Machine-learning estimates, not calculations

We ran surrogate r²SCAN+rVV10 on the FeAl3Si2(110)/Lu(10-11) interface and found that its work of separation W_sep is 3.02 J m-2.

We ran surrogate r²SCAN+rVV10 on the HfRu(100)/ScVO4(101) interface (remark: this method failed a lab check: work of separation) and found that its work of separation W_sep is 3.36 J m-2.

We ran surrogate r²SCAN+rVV10 on the Gd2BiO2(103)/PtGe(001) interface and found that its work of separation W_sep is 1.15 J m-2.

We ran surrogate r²SCAN+rVV10 on the Mo2GaC(10-12)/VB2(10-11) interface and found that its work of separation W_sep is 2.84 J m-2.